Estimates for ideal, clean interfaces

compound & theory & remark & ideal work of separation [J/m²] \\
\hline
Ag$_3$Sn(100)/NaBr(110) interface & ML-r2SCAN+rVV10 & this method failed a lab check: work of separation & 0.39 \\
CaAg(001)/YZn(110) interface & ML-r2SCAN+rVV10 & - & 1.66 \\